Estimated by a model fitted to DFT

At the ML-estimated DFT-HSE06 level, Ge on In's site next to Ge on In's site in bixbyite In2O3 (space group Ia-3) shows a binding energy Eb (> 0 is attractive) for Ge_In¹⁺ + Ge_In¹⁺ ⇌ (Ge_In-Ge_In)²⁺ of -0.3 eV.
According to ML-predicted DFT-HSE06, the Sr_Al-N_As complex in B3 aluminium arsenide has a binding energy Eb (> 0 is attractive) for N_As⁰ + Sr_Al⁰ ⇌ (N_As-Sr_Al)⁰ of 0.99 eV.
At the ML-predicted DFT-HSE06 level, the O_i-Al_Hf complex in monoclinic hafnium dioxide shows a binding energy Eb (> 0 is attractive) for Al_Hf¹⁻ + O_i²⁻ ⇌ (Al_Hf-O_i)³⁻ of 0.03 eV.
According to surrogate DFT-HSE06, the V_Hf-Be_Zr complex in hafnium zirconate (HfZrO4) (space group Pc) (long-range-ordered alloy) has a binding energy Eb (> 0 is attractive) for Be_Zr⁰ + V_Hf⁰ ⇌ (Be_Zr-V_Hf)⁰ of 1.68 eV.
At the ML-predicted DFT-HSE06 level, S on Ge's site next to interstitial Li in diamond-cubic Ge (space group Fd-3m) shows a binding energy Eb (> 0 is attractive) for neutral defects of 0.61 eV.
According to ML-DFT-HSE06, the K_i-Sn_Zn complex in wurtzite zinc monoxide has a binding energy Eb (> 0 is attractive) for neutral defects of -0.03 eV.
At the ML-estimated DFT-HSE06 level, the N_O-Mg_Si complex in sinoite (disilicon dinitride oxide) shows a binding energy Eb (> 0 is attractive) for Mg_Si¹⁺ + N_O¹⁺ ⇌ (Mg_Si-N_O)²⁺ of 3.01 eV.
According to estimated DFT-HSE06, vanadium (V, which isn't a vacancy) on Si's site next to interstitial Co in 4H-SiC (space group P63mc) has a binding energy Eb (> 0 is attractive) for EF at the VBM of -0.26 eV.
According to surrogate DFT-HSE06, Li on Zn's site next to Sc on Zn's site in zinc-blende ZnSe (space group F-43m) has a binding energy Eb (> 0 is attractive) for Li_Zn¹⁻ + Sc_Zn¹⁺ ⇌ (Li_Zn-Sc_Zn)⁰ of 0.42 eV.
According to surrogate DFT-HSE06, As on Si's site next to Zr on Si's site in β-Si3N4 (space group P63/m) has a binding energy Eb (> 0 is attractive) for neutral defects of 0.58 eV.
According to ML-estimated DFT-HSE06, the Na_Ge-F_O complex in alpha-quartz germanium oxide (space group P3_121) has a binding energy Eb (> 0 is attractive) for F_O¹⁺ + Na_Ge²⁻ ⇌ (F_O-Na_Ge)¹⁻ of 3.16 eV.
At the ML-estimated DFT-HSE06 level, the S_O-Li_Si complex in alpha-quartz silicon(IV) oxide (space group P3_221) shows a binding energy Eb (> 0 is attractive) for EF at midgap of 3.84 eV.